formula  functional  valence offset (film less substrate) [eV]
orthorhombic Rb2Se3 (110) on top of cubic Lu2O3 (110)  ML-r2SCAN+rVV10 with HSE06 band edges  1.58